Machine-learning estimates, not calculations

| compound | space group | case | functional | remark | result |
|---|---|---|---|---|---|
| diamond-cubic Ge | Fd-3m | Si_Ge-Zn_Ge complex | ML-predicted HSE06 | - | association energy for Si_Ge(0) + Zn_Ge(-2) → Si_Ge–Zn_Ge(-2) -0.05 eV |
| 4H-SiC | - | Ni interstitial defect adjacent to vanadium replacing Si | ML-HSE06 hybrid DFT | shallow levels aren't counted | transition level above valence band (+1/0) 1.22 eV |
| zircon-type HfSiO4 | - | Mn_Hf-Ta_Hf pair | ML-predicted HSE06 | shallow levels aren't counted | E_C − ε(+1/0) 5.06 eV |
| monoclinic HfO2 | - | nearest-neighbour configuration of the Ta_Hf substitutional defect and the Na_Hf substitutional defect | estimated HSE06 | - | binding energy of the pair in charge state -2 0.92 eV |